Estimates, from a fitted model

For each compound: ML-estimated static dielectric constant; ML-estimated polycrystalline bulk modulus [GPa]; ML-estimated fundamental band gap [electronvolts]; ML-estimated characteristic Debye temperature [K]
As$_{2}$NaNb = 23.1 46.7 0.85 243
Nb$_{2}$O$_{7}$Sn = 31.6 148 3.37 476
KNi$_{0.3}$Mg$_{0.7}$F$_{3}$ = 6.0 75 6.28 529
Ge2SN2 = 8.6 71 3.13 442
Li$_{2}$MgO$_{12}$Si$_{5}$ = 6.1 89 7.85 639
ordered Sm$_{3}$Zn$_{1.5}$Hg$_{2.5}$ClO$_{8}$ = 13.5 105 2.77 253
Ba$_{2}$Yb$_{0.4}$Gd$_{0.6}$NbLa$_{0.018}$O$_{6.036}$ = 39.0 136 3.71 397
P$_{2}$Te$_{3}$ (P2$_{1}$/c) = 28.0 19.6 1.35 160